Q: What does ML-DFT (r2SCAN) give for the point defect P_{S} in La2AgInS5 (space group Cmc2_1) (remark: further charges may be stable)?
A: The acceptor ionization energy (0/-) is 0.57 eV.

Task: estimate the ML-r2SCAN+rVV10 result for lanthanum tantalum titanium oxide glass (La0.76Ta0.16Ti0.08O1.7) (remark: a learned potential made the glass).
Answer: elastic modulus 85 GPa

Task: estimate the ML-r2SCAN+D4 result for Rb2HgSiSe4 (space group I-42m).
Answer: average lattice thermal conductivity κ_L at 300 K without isotope scattering (Boltzmann transport equation, r2SCAN) 0.77 W/(m K)

Q: What does ML-r2SCAN+rVV10 give for calcium silicon zirconium oxide glass (Si/(Ca+Si+Zr) = 0.33, Zr/(Ca+Si+Zr) = 0.16) (remark: a learned potential made the glass)?
A: The formation energy E_f is -3.31 eV atom⁻¹.

Task: estimate the ML-r2SCAN+rVV10 result for a TiN(100) contact to 1L PbI2.
Answer: work per unit area to rigidly separate the interface 0.40 J/m²

Task: estimate the ML-r2SCAN+rVV10 result for P63mc CdBr2(0001) [4H polytype] on P4/mmm MnPt(110) (remark: this method failed a lab check).
Answer: W_sep 0.54 J/m²

Task: estimate the ML-r2SCAN+rVV10 with HSE06 band edges result for monolayer arsenene on Cr(110) (remark: this method failed a lab check).
Answer: electron Schottky barrier 0.84 eV

Task: estimate the ML-DFT (r2SCAN) result for the (114) surface plane of Te3Pd4 (space group I4/mmm).
Answer: WF 4.79 eV